A fitted model's guesses for materials that may not exist.

With ML-r2SCAN, we obtain for the (012) surface of NaZn3AlSe5 (P1) a surface formation energy of 0.39 J/m².